To the reader: each result here is what a machine-learned model estimates the named functional would give, not a calculation or measurement. Some random noise has been added.

If you need the defect-defect binding energy for a single H atom replacing O immediately neighbouring Ge occupying one Al site in α-Al2O3 (remark: all defects neutral), ML-estimated HSE06 gives 3.7 eV.
Our ML-estimated HSE06 estimate of the binding energy (neutral pair relative to its separate neutral parts, positive if bound) for the nearest-neighbour pair of Bi on the S sublattice and a single La atom replacing Mo in monolayer MoS2 is 0.68 eV.
Modelling a single O vacancy adjacent to one W atom in an interstitial position in cuprite Cu2O (remark: all defects neutral) with ML-estimated HSE06, one finds that the pair binding energy is about 1.12 eV.
In this work, the pairing energy (isolated neutral defects minus neutral pair, positive if bound) for W on the Ga sublattice and As occupying one Ga site on neighbouring sites in InGaZnO4 (P2/m) at the ML-estimated HSE06 level is 0.9 eV.
What does ML-estimated HSE06 give for the defect-defect binding energy of a defect pair in HfO2 (Pca21) with Ti at a site normally held by Hf next to the Ru_i defect (remark: all defects neutral)? 1.6 eV.
Note that the ML-estimated HSE06 binding energy (cost of moving the two defects far apart, all species neutral) for B at a site normally held by Mg and the Au_i defect on neighbouring sites in rock-salt MgO is about 6.7 eV.
This section concerns a complex of W at a site normally held by Ge and the Si-on-O substitution at nearest-neighbour separation in rutile GeO2, whose neutral-pair binding energy (positive when the pair is more stable than its separate neutral parts) in ML-estimated HSE06 is -1.22 eV.
